Approximate values: calculated results with some random noise added.

We report the approximate HSE06 hybrid DFT pair binding energy for N_C^• + O_C^× -> (N_C-O_C)^• (> 0 is attractive) for N on C's site next to O on C's site in C (Fd-3m) as 3.18 eV.
The pair binding energy for E_F at the CBM (> 0 is attractive) obtained with approximate HSE06 hybrid DFT for a Ga substitutional adjacent to a Ga substitutional in silicon is -0.5 eV.
What does approximate HSE06 hybrid DFT give for the highest solute-jump saddle-point energy E_sp of Si migration by the vacancy mechanism in ZrO2 (P21/c, monoclinic, on Zr's site, paired with a vacancy of Zr, charge -4)? about 4.95 eV.
The approximate r2SCAN+rVV10 with HSE06 band edges functional places the E_c − E_F at the interface for a film of NbTe2(10-1) on BaI2(101) (remark: this method failed a lab check: a barrier's change between two metals on one substrate) at 2.5 eV.
In approximate r2SCAN meta-GGA, the segregation energy at the most favorable site associated with Au alloyed with Tc (T = 500 K) is -0.3 eV.
